Estimates for ideal, clean interfaces

According to ML-estimated r2SCAN+rVV10, Fm-3m Cu(110) on Fm-3m LaMg3(111) has a work of separation per unit area of 2.4 J m⁻².
At the ML-estimated r2SCAN+rVV10 level, cubic TbHg(100)/tetragonal Cu2WS4(001) (remark: this method failed a lab check: work of separation) shows a work of separation per unit area of 2.4 J m⁻².